According to ML-DFT (r2SCAN), MoZnO glass (atomic ratio Mo:Zn:O = 73:11:16) (remark: a learned potential made the glass) has a density of 9.16 g/cm³.
At the ML-r2SCAN+rVV10 level, In28.1Ge4.2Si3.4Hf2.3O62 glass (remark: a learned potential made the glass) shows a density of 6.42 g/cm³.
According to ML-r2SCAN+rVV10, AsTeSe glass (atomic ratio As:Te:Se = 25:21:54) (remark: a learned potential made the glass) has a density of 4.73 g/cm³.
According to ML-r2SCAN+rVV10, amorphous Si67Hf33 oxide (remark: a learned potential made the glass) has a density of 4.25 g/cm³.
At the ML-r2SCAN+rVV10 level, amorphous S63As6Se31 (remark: a learned potential made the glass) shows a density of 2.85 g/cm³.
According to ML-r2SCAN+rVV10, InGeTeSe glass (atomic ratio In:Ge:Te:Se = 23:20:43:14) (remark: a learned potential made the glass) has a density of 5.55 g/cm³.
According to ML-r2SCAN+rVV10, amorphous Si75La25 oxynitride with 20% N (remark: a learned potential made the glass) has a density of 3.70 g/cm³.
According to ML-DFT (r2SCAN), glassy TaCuHfTi (atomic ratio Ta:Cu:Hf:Ti = 41:29:15:15) (remark: a learned potential made the glass) has a density of 12.55 g/cm³.
According to ML-r2SCAN+rVV10, amorphous Hf71Si21Ge8 oxide (remark: a learned potential made the glass) has a density of 7.46 g/cm³.
At the ML-r2SCAN+rVV10 level, NbAsSe glass (atomic ratio Nb:As:Se = 40:53:7) (remark: a learned potential made the glass) shows a density of 6.47 g/cm³.
According to ML-r2SCAN+rVV10, GeSbTeSe glass (atomic ratio Ge:Sb:Te:Se = 45:20:22:13) (remark: a learned potential made the glass) has a density of 5.46 g/cm³.
According to ML-r2SCAN+rVV10, amorphous Hf96W4 oxide (remark: a learned potential made the glass) has a density of 9.35 g/cm³.
According to ML-r2SCAN+rVV10, InSbSe glass (atomic ratio In:Sb:Se = 28:51:21) (remark: a learned potential made the glass) has a density of 6.09 g/cm³.
According to ML-r2SCAN+rVV10, AgGeSbTe glass (atomic ratio Ag:Ge:Sb:Te = 3:9:19:69) (remark: a learned potential made the glass) has a density of 5.86 g/cm³.
According to ML-r2SCAN+rVV10, AgTeSe glass (atomic ratio Ag:Te:Se = 14:40:46) (remark: a learned potential made the glass) has a density of 5.81 g/cm³.
According to ML-r2SCAN+rVV10, Zr25Si8.3O66.7 glass (remark: a learned potential made the glass) has a density of 4.70 g/cm³.
According to ML-r2SCAN+rVV10, Zr16.4Si9.2In4.4Sn4.1O65.9 glass (remark: a learned potential made the glass) has a density of 4.90 g/cm³.
According to ML-r2SCAN+rVV10, Pb25.2Bi15Zr4O55.8 glass (remark: a learned potential made the glass) has a density of 7.96 g/cm³.
At the ML-r2SCAN+rVV10 level, B32.7La3.5Ta2.7O61.1 glass (remark: a learned potential made the glass) shows a density of 3.08 g/cm³.
At the ML-DFT (r2SCAN) level, glassy FeTaNi (atomic ratio Fe:Ta:Ni = 58:22:20) (remark: a learned potential made the glass) shows a density of 10.81 g/cm³.
At the ML-r2SCAN+rVV10 level, Ta24.3Ti5O70.7 glass (remark: a learned potential made the glass) shows a density of 7.05 g/cm³.
According to ML-r2SCAN+rVV10, InBiTeSe glass (atomic ratio In:Bi:Te:Se = 35:7:18:40) (remark: a learned potential made the glass) has a density of 5.80 g/cm³.
At the ML-r2SCAN+rVV10 level, Si26.1Al7B1.7O65.2 glass (remark: a learned potential made the glass) shows a density of 2.27 g/cm³.
According to ML-DFT (r2SCAN), glassy WSnNiMo (atomic ratio W:Sn:Ni:Mo = 41:27:21:11) (remark: a learned potential made the glass) has a density of 12.93 g/cm³.